Estimates, from a fitted model

# ML-estimated volume per atom [Å³]; ML-estimated Debye temperature [kelvins]; ML-estimated melting temperature [K]; ML-estimated energy of formation [eV atom⁻¹]
YC3H8Cl6Se: 16.97 190 433 -0.71
KC₄O₆As₅H₂: 16.00 213 521 -0.58
TaH₁₃C₆Se₃F₆: 11.85 197 374 -0.68
CsNb(KO₂)₂: 21.1 218 1270 -2.43
KYb₂Cl₅: 27.1 201 1008 -2.57
Ca₄MgFe₄P₆: 17.80 401 1523 -0.93
CeH₇C₂TeO₈: 10.97 296 664 -1.39
BaTi₀.₁₉Mn₀.₈₁O₃: 13.17 414 1780 -2.72
PdH6S6Ir4: 13.92 236 913 -0.24
TeSb₆H₃₀Cl₆O₂₄: 12.13 250 526 -1.05
HfSb: 23.3 254 1971 -0.73
LiCaVO₄: 12.78 484 1541 -2.82
V₄Cu₃HO₁₂: 10.80 444 1256 -1.88
CoGeH₂O₄ (space group R-3): 10.07 452 1051 -1.47
Co₈Cl₃O₁₀ (space group I4/mmm): 13.03 356 1286 -1.08
Sm₃InC: 25.1 289 1705 -0.55